TiAl12 (RT): ML-estimated hardness = 2.80 GPa
N₀.₅₅Cd₀.₄₅ (RT): ML-estimated Young's modulus E = 130 gigapascals
CoFO (RT): ML-estimated formation energy = -1.63 eV/at.
MnBi₀.₄Sb₁.₆Te₄ (RT): ML-estimated high-frequency dielectric constant = 31.7
Al1 Mo2 O1 [P6₃/mmc] (RT): ML-estimated c lattice parameter = 26.00 angstroms
Br2 Ge1 Ni2 O10 Rb2 (RT): ML-estimated elastic constant C11 = 84 gigapascals
Nb3 O12 Rb1 Se2 (RT): ML-estimated band gap E_g = 3.8 eV
NH₆PdC₂OF₃ (RT): ML-estimated volume per atom = 10.54 Å³/atom
Ca2NdTaO6 (RT): ML-estimated band gap E_g = 4.4 eV
Pt1 Si1 Y1 (P-62m) (RT): ML-estimated Debye characteristic temperature = 349 K
Ag2Re3F3C3S4O6 (RT): ML-estimated volume per atom = 17.46 Å³/atom
Ga2 Mg2 S5 [P-3m1] (RT): ML-estimated band gap E_g = 3.4 eV